Surrogate-model predictions

With ML-predicted HSE06, we obtain for a vacancy–manganese defect pair (V_N–Mn_i) in AlN (remark: shallow levels aren't counted) a (+3/+2) charge transition level below the CBM of 4.42 eV.
With ML-HSE06, we obtain for a fluorine–lanthanum defect pair (F_O–La_Hf) in monoclinic HfO2 (remark: shallow levels aren't counted) a (+2/+1) charge transition level below the CBM of 5.49 eV.
Calculations on a chlorine–cobalt defect pair (Cl_i–Co_i) in Si with ML-HSE06 (remark: shallow levels aren't counted) yield a (+2/+1) charge transition level below the CBM of 0.57 eV.
With estimated HSE06, we obtain for Al on Ga's site next to Re on In's site in InGaZnO4 (P2/m) (an ordered alloy) (remark: shallow levels aren't counted) a (+2/+1) charge transition level below the CBM of 0.81 eV.